Surrogate-model predictions

## monoclinic HfO2 (P21/c), Zr on the Hf sublattice with an extra Ni atom between lattice sites as its nearest neighbour
surrogate HSE06 results
neutral-state association energy: 0.11 eV